These calculated values have been blurred a little, so none is exact

{"formula": "aluminum arsenide (AlAs)", "sg": "F4̄3m", "case": "Snᵢ migration, zinc-blende, q = 0", "xc": "approximate HSE06", "migration barrier (in all three dimensions) [eV]": 0.64}
{"formula": "zinc oxide (ZnO)", "sg": "P6₃mc", "case": "Ptᵢ migration, wurtzite, q = 0", "xc": "approximate r2SCAN", "migration barrier (within the (0 0 1) plane) [eV]": 0.82}
{"formula": "zinc sulfide (ZnS)", "sg": "F4̄3m", "case": "diffusion of the O_S-v_S complex, zinc-blende, q = 0", "xc": "approximate r2SCAN", "migration barrier (in all three dimensions) [eV]": 2.74}
{"formula": "hafnium zirconium oxide (HfZrO₄)", "sg": "Pc", "case": "Feᵢ migration, ordered ferroelectric, q = 0, unpaired electrons: 2", "xc": "approximate HSE06", "migration barrier (along [1 0 0]) [eV]": 1.39}
{"formula": "zirconium oxide (ZrO₂)", "sg": "P2₁/c", "case": "Gaᵢ migration, monoclinic, q = +3", "xc": "approximate r2SCAN", "migration barrier (within the (1 0 0) plane) [eV]": 2.58}